Machine-learning estimates, not calculations

According to ML-predicted r²SCAN+rVV10, the hexagonal Tl(10-10)/monoclinic MoO2(10-1) interface has a work of separation of 0.75 J/m². According to ML-predicted r²SCAN+rVV10, P6/mmm SrAg5(0001) on P3121 GeO2(10-10) (remark: this method failed a lab check: work of separation) has a work of separation of 2.81 J/m².